Surrogate-model predictions

When Si-site I with an adjacent Si vacancy in charge state -1 in SiC (F-43m) (3C) is calculated with ML-predicted HSE06, the activation energy for migration is 4.79 eV.

We ran estimated HSE on vanadium at an interstitial site complexed with a substitutional hafnium impurity at the aluminum site in alpha-Al2O3 (R-3c) (remark: shallow levels aren't counted) and found that its charge-state transition level (1−/2−) referenced to the VBM is 7.68 eV.

When S in interstitial configuration carrying total charge 0 in HfO2 (P21/c) (monoclinic) is calculated with ML-r2SCAN, the long-range migration barrier is 1.85 eV.